Values estimated by a neural network for real and hypothetical materials:

ML-r2SCAN, quasi-harmonic to first order gives tetragonal InZn2CuS4 [I-42m] a r2SCAN-calculated average linear thermal expansivity at T = 300 K of 8.3 ppm/K.